compound; symmetry; case; functional; remark; result
β-Al1.25In0.5Ga0.25O3/β-Al0.5In0.5GaO3 on β-Al1.25Ga0.75O3(010); -; -; an ML model of a dielectric-dependent hybrid+SOC; this method failed a lab check; ΔEc (second layer relative to the first layer) -0.52 eV
amorphous Te35Se31Ge22Sb6As6; -; -; ML-r2SCAN+D3; a learned potential made the glass; energy of formation -0.04 eV per atom
Pr2(HPO3)3·H2O; P21/c; N on O's site; ML-HSE06; "further charges may be stable; 4f levels left out"; acceptor ionization energy (0/−) 3.33 eV
NaInS2; I-42d, tetragonal; point defect V_S; ML-r2SCAN+rVV10 with HSE06 band edges; further charges may be stable; acceptor ionization energy (0/−) 2.95 eV
Sr2LaCu2GaO7; Ima2, orthorhombic; 300 K; ML-r2SCAN; -; isotopically pure lattice thermal conductivity 2.85 W m⁻¹ K⁻¹
Ir(001) on BaO-ended BaZrO3(001) (cubic perovskite structure); -; -; ML-r2SCAN+rVV10; this method failed a lab check; work of separation 1.26 J/m^2
CaSi2O5; Pbam; -; ML-r2SCAN, quasi-harmonic to first order; -; average linear CTE at room temperature (r2SCAN) 6.6 ×10⁻⁶ K⁻¹
amorphous As9In7Te84; -; -; ML-r2SCAN+rVV10; a learned potential made the glass; material density 5.70 g cm⁻³